Estimated by a model fitted to DFT

| Crystal | Functional | Remark | W_sep [J/m2] |
|---|---|---|---|
| cubic LaS(100) on top of cubic GaAs(110) | estimated r2SCAN+rVV10 | this method failed a lab check: work of separation | 1.1 |
| orthorhombic KO(111) on top of cubic GaAs(111)B | estimated r2SCAN+rVV10 | - | 0.9 |
| rock-salt CdO(100) on top of orthorhombic KO(110) | estimated r2SCAN+rVV10 | - | 0.7 |
| P-6m2 WC(11-20) on I4/mmm Dy2O2Te(101) | estimated r2SCAN+rVV10 | this method failed a lab check: work of separation | 1.8 |
| fluorite-type NiSi2(110) on top of tetragonal ZnSiAs2(110) | estimated r2SCAN+rVV10 | this method failed a lab check: work of separation | 1.5 |
| Pbcn Mo2C(101) on P-3m1 SrMg2N2(0001) | estimated r2SCAN+rVV10 | this method failed a lab check: work of separation | 2.6 |
| Fd-3m Ge(110) on Pna21 CdP2(100) | estimated r2SCAN+rVV10 | - | 1.2 |
| orthorhombic Sc2S3(001) on top of cubic ScNiSb(110) | estimated r2SCAN+rVV10 | - | 1.2 |
| rhombohedral GaF3(10-14) on top of scheelite-type HfGeO4(001) | estimated r2SCAN+rVV10 | - | 1.4 |
| AlB2-type ThNi2(0001) on top of tetragonal HfO2(100) | estimated r2SCAN+rVV10 | this method failed a lab check: work of separation | 1.9 |
| Mo-terminated Mo3Si(110) (A15 structure)/Ce(111) interface | estimated r2SCAN+rVV10 | this method has passed no lab check, and failed one on pairs that react | 3.8 |
| P42/mnm TiO2(110) on I4/mmm Ba2PbO4(110) | estimated r2SCAN+rVV10 | - | 1.6 |
| antifluorite K2S(110) on top of rhombohedral LaAlO3(10-14) | estimated r2SCAN+rVV10 | - | 0.7 |
| cubic Pd3Sn(100) on top of cubic TiIr3(100) | estimated r2SCAN+rVV10 | - | 5.7 |
| Fm-3m NbN(100) on Pnma BaCO3(001) | estimated r2SCAN+rVV10 | this method failed a lab check: work of separation | 0.8 |
| antifluorite Ir2P(100) on top of tetragonal Cu2ZnGeSe4(001) | estimated r2SCAN+rVV10 | this method failed a lab check: work of separation | 1.9 |